Crystal; Symmetry; Case; Theory; Ionization potential [eV]
SiS2 (silicon disulfide); P-3m1, #164; (0001) surface; ML-r2SCAN+rVV10; 6.73
Ba2YTaO6 (barium yttrium tantalate); C2/m, #12; (001) surface; ML-DFT (r2SCAN); 3.61